Estimates, from a fitted model

# ML-estimated bulk modulus [gigapascals]; ML-estimated shear modulus [GPa]; ML-estimated average volume per atom [Å³/atom]; ML-estimated Debye θ [K]
BeCd3Se4: 61 20.7 25 215
Ba2Mg3O7Y: 112 65 14.0 458
NdFeAsO0.6F0.4: 93 46.8 17.2 305
C2O5Zr: 48.3 24.2 13.6 382
BaCaGe2O6: 80 43.4 14.6 397
W0.95Al0.05: 311 143 15.6 356
Cu1.78Se0.81Mo0.19: 87 26.9 15.8 218
Li1.9Na0.1Te: 26.5 18.8 23 274
NdNb4CrO9: 172 84 12.2 484
CrMnO2: 142 58 10.9 481
CdClF: 49.2 19.9 18.0 239
NaZn2: 37.2 18.0 19.3 258
YCdGa: 76 51 22 325
Al2Mn2O7 (space group Fd-3m): 242 132 9.2 785
IrMn2O6: 248 105 9.9 553
TeBr4: 10.4 5.6 35 113